Within ML-r²SCAN, the (121) face of TiAg4 in No. 87 is found to have a specific surface energy of 1.22 J/m². Within ML-r²SCAN, the (100) surface of CdBe7Ge7SiN16 in P1 is found to have a specific surface energy of 1.97 J/m². The (110) face of RaInAlTiO6 in No. 216 was studied in ML-r²SCAN, where its specific surface energy equals 1.05 J/m². Within ML-r²SCAN, the (010) face of GaP3N6 in No. 2 is found to have a specific surface energy of 1.19 J/m². The (01-12) face of NdMnO2 in No. 166 was studied in ML-r²SCAN, where its specific surface energy equals 0.82 J/m². The (113) face of Sc2Ag3Sb3 in No. 99 was studied in ML-r2SCAN+rVV10, where its specific surface energy equals 0.84 J/m². The (100) face of Mn2HfSe4 in No. 100 was studied in ML-r²SCAN, where its specific surface energy equals 0.42 J/m². The (107) face of LuBr2 in No. 139 was studied in ML-r2SCAN+rVV10, where its specific surface energy equals 0.23 J/m². Within ML-r2SCAN+rVV10, the (001) face of BaTl2O2 in No. 141 is found to have a specific surface energy of 0.37 J/m². The (110) face of Al2GeTe in No. 122 was studied in ML-r²SCAN, where its specific surface energy equals 0.71 J/m². The (311) face of ZrCuZn2 in No. 225 was studied in ML-r²SCAN, where its specific surface energy equals 1.65 J/m². Within ML-r²SCAN, the (11-20) face of Mn3SnN in No. 194 is found to have a specific surface energy of 1.10 J/m².